Machine-learned estimates follow: all values approximate what the named method would give, and none is a calculation or measurement. Some random noise has been added.

The binding energy (positive if they attract) (between neutral defects) for a Sr substitutional on Si next to a Ge-site vacancy in zinc-blende Si0.5Ge0.5 (an ordered alloy), according to ML-predicted HSE06, is about 2.4 eV.
When Be on Si's site next to Br on Si's site in zinc-blende SiGe (F-43m, an ordered alloy) is treated with ML-predicted HSE06, the pair binding energy (neutral pair from neutral constituents, energy released on pairing) is 2.0 eV.
The pairing energy for neutral defects (positive if bound) obtained with ML-predicted HSE06 for interstitial Fe next to interstitial Na in InGaZnO4 (P2/m, an ordered alloy) is about 0.16 eV.
ML-predicted HSE06 predicts the association energy (energy released on pairing) for neutral pair from neutral constituents for the oxygen–silver complex (Oᵢ–Ag_Si) in diamond cubic elemental silicon to be about 0.8 eV.
For La2SiO5(-101) covered first with a sheet density of 1.2e15 B atoms per cm² and then with Re(0001) (remark: not checked against measurements), the ML-predicted r2SCAN interfacial work of separation is 0.64 J m⁻².
We consider the calcium–fluorine complex (Ca<sub>Ge</sub>–F<sub>Ge</sub>) in α-germanium, for which the ML-predicted HSE06 binding energy of the complex (energy released on pairing) for neutral defects is 3.5 eV.
The total binding energy (fully separated minus clustered, neutral charge states throughout) that ML-predicted HSE06 assigns to the dopant-decorated vacancy InSe3V in diamond-cubic Ge (Fd-3m) is 7.30 eV.
At the ML-predicted HSE06 level, the Eb (positive = bound) for neutral pair from neutral constituents for a nearest-neighbor B_i–Nb_i pair in cubic scandium sesquioxide is 1.3 eV.
